Estimates only: a machine-learned model predicted what each named method would give, and no value below is a calculation or measurement. Some random noise has been added.

The ML-r2SCAN number for the relaxed film-substrate work of separation of an interface holding Cl at a coverage of 1/2 ML between Co(0001) and rutile-type TiO2(100) (remark: not checked against measurements) is 0.0 J/m².
Based on ML-r2SCAN, the work of separation (relaxed, with the impurity staying on whichever surface gives the lower energy) for Pd(001) on corundum-type Al2O3(11-20) with Zr at a dose of 9.8e14 cm^-2 between them (remark: not checked against measurements) is estimated at about 2.1 J/m2.
As for a film of Os(0001) on ZnO(10-10) (wurtzite structure) with 11.9 atoms/nm² of O at the interface (remark: not checked against measurements), the relaxed work of separation (impurity left on the energetically preferred surface) with ML-r2SCAN comes out at 0.3 J/m².
With exchange and correlation described by ML-r2SCAN, the relaxed work of separation for the In(101)/B-ended aluminium diboride-type TaB2(0001) boundary decorated with 4.0 atoms of Cl per square nanometre (remark: not checked against measurements) is 0.6 J/m².
For the relaxed work of separation (cost per unit area of detaching the film, with the impurity on the more favourable face) for MoO2(-101) (tugarinovite structure) covered first with 3.7 atoms/nm² of S and then with Re(0001) (remark: not checked against measurements), the ML-r2SCAN value is 0.6 J/m².
What does ML-r2SCAN give for the relaxed separation energy per unit area of Sc(0001)/B-ended aluminium diboride-type ZrB2(0001) with B at 0.86 monolayer coverage between film and substrate (remark: not checked against measurements)? 4.14 J/m².
In ML-r2SCAN+rVV10, the work of separation after relaxation associated with the Au(001)/rock salt-type TiN(001) interface with 8.7e14 Cl atoms per square centimetre (remark: this method has passed no lab check, and failed one on pairs that react) is 0.6 J/m2.
Density functional theory with ML-r2SCAN+rVV10 puts the separation energy per unit area (after relaxation, impurity kept on the side that minimizes the energy) for VC(001) (rock salt structure) coated with Au(111), with an amount of H equivalent to 1 ML at the boundary (remark: this method has passed no lab check, and failed one on pairs that react) at 0.8 J/m².
Checked the ML-r2SCAN work of separation (relaxed separated slabs minus the joined interface, per unit area, with the impurity on its preferred side) for Bi(0001) bonded to ruthenium diboride-type OsB2(110) with an amount of Si equivalent to 0.57 ML in between (remark: not checked against measurements) and got 0.6 J/m².
According to ML-r2SCAN+rVV10, the relaxed work of separation for Au(111) on MoN-ended MoN(11-20) (δ-MoN structure) with O at an areal density of 9.9 nm^-2 where the two meet (remark: this method has passed no lab check, and failed one on pairs that react) equals 0.21 J/m2.
The predicted relaxed separation work (lower of the values for leaving the impurity on the film or on the substrate) for an overlayer of Cu(001) on C-ended tungsten carbide-type WC(0001) with 7.8 C atoms per square nanometre at the buried interface (remark: not checked against measurements), using ML-r2SCAN, is about 1.6 J/m².
ML-r2SCAN | the CuAu(101)/YB6(111) (calcium hexaboride structure) boundary decorated with O at 3/4 monolayer coverage (remark: not checked against measurements) | relaxed separation work | 0.1 J/m²
When Bi(0001) in contact with rhombohedral oxyfluoride-type YOF(0001) across an interface containing 2.7e14 atoms/cm² of C (remark: this method failed a lab check: a work of adhesion's change between two substrates) is treated with ML-r2SCAN+rVV10, the relaxed interfacial work of separation is about 0.3 J/m².
The entry for Mg(0001) in contact with MgO(001) (rock salt structure) across an interface containing Cl at a coverage of 0.33 ML (remark: not checked against measurements) records the ML-r2SCAN relaxed separation work (lower of the values for leaving the impurity on the film or on the substrate) as 0.2 J/m2.
The table lists the ML-r2SCAN+rVV10 relaxed separation work (lower of the values for leaving the impurity on the film or on the substrate) for the interface between Ta(110) and rock salt-type TiN(001) containing 5.6 Cl atoms per square nanometre (remark: this method has passed no lab check, and failed one on pairs that react) as about 0.6 J/m².
